Estimates for ideal, clean interfaces

Q: What does surrogate r2SCAN+rVV10 give for P-3m1 PdTe2(0001) on I4/mmm Ba2ZrO4(001) (remark: this method failed a lab check: work of separation)?
A: The work per unit area to separate the interface into two free surfaces is 0.46 J/m2.